Learned estimates of DFT results (not simulated directly).

ML-RPBE run on Sr2CuIn3 [Cm], (010) surface finished: adsorption energy of O by RPBE = -1.3 eV
an ML model of the study of adsorption in HSE06 (starting from r2SCAN+rVV10's structures) run on orthorhombic OsTe3 [Cmcm, orthorhombic], (010) facet finished: adsorption energy of S by HSE06 = 0.7 eV
ML-DFT-r2SCAN run on hexagonal YbPt4Ga4 [P6_3/mmc, hexagonal], (0001) facet finished: adsorption energy of H by r2SCAN = -0.4 eV
an ML model of the study of adsorption in HSE06+D4 (starting from r2SCAN's structures) run on rhombohedral Ta12Nb12Co7C12 [R3m, rhombohedral], (0001) facet finished: adsorption energy of H2O by HSE06+D4 = -1.1 eV
ML-RPBE run on monoclinic Ti8Al8In [C2/m, monoclinic], (001) facet finished: adsorption energy of O by RPBE = -1.6 eV
an ML model of the study of adsorption in HSE06+D4 (starting from r2SCAN's structures) run on monoclinic BiZrO4 [P2/c, monoclinic], (013) facet finished: adsorption energy of OH by HSE06+D4 = 1.1 eV
an ML model of the study of adsorption in HSE06+D4 (starting from r2SCAN's structures) run on Mg2MoPd9 [P4/mmm], (001) surface finished: adsorption energy of S by HSE06+D4 = -2.1 eV
an ML model of the study of adsorption in HSE06+D4 (starting from r2SCAN's structures) run on tetragonal Ti2NbPd6Pt6O [P-4m2, tetragonal], (100) facet finished: adsorption energy of H by HSE06+D4 = -0.9 eV
ML-DFT-r2SCAN run on Ca5N3 [C2/m], (101) surface finished: adsorption energy of H by r2SCAN = -1.3 eV
ML-RPBE run on tetragonal YPt6Al [P4/mmm, tetragonal], (106) facet finished: adsorption energy of CO by RPBE = -1.7 eV
ML-DFT-r2SCAN run on LaSb [P4/mmm], (112) surface finished: adsorption energy of NH3 by r2SCAN = -0.9 eV
ML-RPBE run on trigonal MgInNiPd [P-3m1, trigonal], (0001) facet finished: adsorption energy of CH3 by RPBE = 0.8 eV
an ML model of the study of adsorption in HSE06+D4 (starting from r2SCAN+rVV10's structures) run on cubic MgAgSb [P-43m, cubic], (110) facet finished: adsorption energy of O by HSE06+D4 = 0.0 eV
ML-DFT-r2SCAN run on FeN2O6 [Pbcn], (010) surface finished: adsorption energy of H by r2SCAN = 0.0 eV
ML-RPBE run on monoclinic Zr3As5S [C2/m, monoclinic], (001) facet finished: adsorption energy of H by RPBE = 0.0 eV
ML-RPBE run on cubic Li2FeGe [Fm-3m, cubic], (110) facet finished: adsorption energy of N by RPBE = -0.5 eV
ML-RPBE run on Hf3Rh2C2 [P-3m1], (11-20) surface finished: adsorption energy of N by RPBE = -1.4 eV
ML-DFT-r2SCAN run on monoclinic Y5Te8 [C2/m, monoclinic], (20-1) facet finished: adsorption energy of NH2 by r2SCAN = -0.3 eV
an ML model of the study of adsorption in HSE06 (starting from r2SCAN's structures) run on trigonal Mg3Ti8AlN2O2 [P-3m1, trigonal], (01-11) facet finished: adsorption energy of H2O by HSE06 = -1.1 eV
ML-RPBE run on cubic NbNiSb [F-43m, cubic], (110) facet finished: adsorption energy of H by RPBE = -0.6 eV
ML-RPBE run on monoclinic Sr3Ag2Sn7 [P2/m, monoclinic], (102) facet finished: adsorption energy of OH by RPBE = -0.8 eV
an ML model of the study of adsorption in HSE06 (starting from r2SCAN's structures) run on tetragonal Ni2VSe4 [P-42m, tetragonal], (100) facet finished: adsorption energy of S by HSE06 = 0.6 eV
an ML model of the study of adsorption in HSE06+D4 (starting from r2SCAN+rVV10's structures) run on rhombohedral K2AuMg [R3m, rhombohedral], (11-20) facet finished: adsorption energy of CO by HSE06+D4 = -0.6 eV
ML-BEEF-vdW, on RPBE's structures run on tetragonal MgZnZr2O6 [P4/mmm, tetragonal], (101) facet finished: adsorption energy of OH by BEEF-vdW = 1.0 eV